Estimated by a model fitted to DFT

Crystal & Space group & System & Theory & Result \\
\hline
beta-Ga2O3 & - & Cl on the O sublattice paired with an extra K atom between lattice sites at nearest-neighbour distance & ML-HSE06 & binding energy of the neutral pair -0.37 eV \\
monoclinic HfO2 & P21/c & Ag on Hf's site next to Ti on Hf's site & ML-predicted HSE06 & binding energy with pair and constituents neutral 0.32 eV \\
bixbyite In2O3 & - & single W atom replacing In directly beside an empty O lattice site & ML-estimated HSE06 & equilibrium binding energy at the host's own trapped hole's level -1.79 eV \\
zinc-blende CdTe & - & tungsten replacing a cadmium atom next to an extra, interstitial oxygen atom & ML-estimated HSE06 & stabilization energy of the pair in W_Cd(+2) + O_i(0) → W_Cd–O_i(+2) 0.24 eV \\
wurtzite GaN & - & Ga_i-Ga_i pair & ML-HSE06 & binding energy evaluated at the conduction band's bottom 1.37 eV \\
zinc-blende InP & F-43m & silicon atom occupying an indium site paired with tungsten at an indium site & ML-predicted HSE06 & binding energy (positive if they attract) (Fermi level at mid-gap) -0.22 eV \\
4H-SiC & - & vacant C site with a single P atom replacing C as its nearest neighbour & ML-predicted HSE06 & binding energy, neutral complex from neutral partners 1.81 eV \\
CuAu-I ordered InGaAs2 & - & 1NN complex of a single Ti atom replacing In with one Lu atom in place of a host In atom, an ordered alloy & ML-HSE06 & neutral complex dissociation energy 0 eV \\